ML-r2SCAN meta-GGA gives amorphous Si0.86Sr0.08Y0.06O1.129N0.507 (remark: a learned potential made the glass) an energy of formation per atom of -2.3 eV/atom.
ML-r2SCAN meta-GGA gives amorphous La70Si30 oxide (remark: a learned potential made the glass) an estimated energy gap including band tails of 4.3 eV.
ML-r2SCAN+rVV10 predicts that the (0001) surface of Zn17Sn7OF46 (space group P-31m) has an ionization potential (IP) of 6.1 eV.
ML-r2SCAN+rVV10 gives amorphous Ge10Te47Se43 (remark: a learned potential made the glass) a ΔE_form of 0.0 eV/atom.
ML-r2SCAN meta-GGA predicts that a (0 1 0)-oriented surface of YTi4Mg5 (space group Immm, #71) has a work function Φ of 3.7 eV.
ML-r2SCAN meta-GGA predicts that CsTlSnS3 (space group P-1) has a bulk modulus K of 14 GPa.
ML-r2SCAN meta-GGA gives the (001) surface of TiRuO4 (space group P21/c) a surface formation energy of 1.3 J m⁻².
ML-HSE06 hybrid DFT gives RhHf12Ge2TaO32 (space group Fmmm, #69) an estimated energy gap of 3.3 eV.